# ML estimates for possibly hypothetical materials (not calculations)

## ScNiAl4 (Cmcm)
ML-DFT (r2SCAN) results
bulk resistivity at room temperature: 18.3 micro-ohm cm

## monoclinic Y2CdMnO6 (No. 12), (1 1 -1) facet, from the bulk band edges
ML-r2SCAN+U results
IP: 5.55 eV

## Ti21Nb8Al3N8 (Cmme)
ML-DFT-PBEsol results
shear modulus G: 84 GPa

## SmAsO4 (I41/amd)
ML-DFT (r2SCAN) results
remark: without LO-TO splitting
maximum zone-center phonon frequency (no LO-TO splitting): 890 cm^-1